Hf₂ZrGe₂ (#127) / ML-r²SCAN / universal elastic anisotropy index 0.25
Sr3CaSn4P4 (C2) / ML-r2SCAN+rVV10 / universal elastic anisotropy index 0.8